Surrogate-model predictions

AgTcO4 (112)/Zn3Mo2O9 (001) | ML-predicted r²SCAN+rVV10 | ideal work of separation: 0.75 J/m^2
Sb (0001)/Mo2N (101) | ML-predicted r²SCAN+rVV10 (remark: this method has passed no lab check, and failed one on pairs that react) | ideal work of separation: 1.49 J/m^2
Ge4As2Te7 (0001)/SnSb2Te4 (0001) | ML-predicted r²SCAN+rVV10 | ideal work of separation: 0.33 J/m^2
Ho2O3 (110)/BaZnF4 (010) | ML-predicted r²SCAN+rVV10 | ideal work of separation: 1 J/m^2
P-31m InSiTe3(0001) on F-43m GaN(111)A | ML-predicted r²SCAN+rVV10 | ideal work of separation: 1.27 J/m^2
V3Si (110)/TaNi2 (112) | ML-predicted r²SCAN+rVV10 | ideal work of separation: 5.47 J/m^2
InTe (100)/MgAu (110) | ML-predicted r²SCAN+rVV10 | ideal work of separation: 1.07 J/m^2
Cmce KO(110) on P-3m1 SnS2(0001) | ML-predicted r²SCAN+rVV10 | ideal work of separation: 0.53 J/m^2
KInTe2 (211)/CaO2 (001) | ML-predicted r²SCAN+rVV10 | ideal work of separation: 0.32 J/m^2
Pd (100)/BaHI (001) | ML-predicted r²SCAN+rVV10 (remark: this method failed a lab check: work of separation) | ideal work of separation: 0.9 J/m^2
Fddd TiSi2(010) on F-43m TiCoSb(110) | ML-predicted r²SCAN+rVV10 (remark: this method failed a lab check: work of separation) | ideal work of separation: 2.75 J/m^2
Mg(0001) on Ti-ended Ti2SC(0001) (211 MAX structure) | ML-predicted r²SCAN+rVV10 (remark: this method has passed no lab check, and failed one on pairs that react) | ideal work of separation: 2.58 J/m^2
Ni3Sn4 (20-1)/TlBiTe2 (0001) | ML-predicted r²SCAN+rVV10 (remark: this method failed a lab check: work of separation) | ideal work of separation: 0.74 J/m^2
P6/mmm NdGa2(10-12) on P-421c Pd4S(001) | ML-predicted r²SCAN+rVV10 | ideal work of separation: 3.71 J/m^2
RhTe (10-10)/Pt3Si (10-1) | ML-predicted r²SCAN+rVV10 | ideal work of separation: 1.85 J/m^2
Fm-3m Ag(100) on R-3m Bi4Se3(0001) | ML-predicted r²SCAN+rVV10 | ideal work of separation: 0.95 J/m^2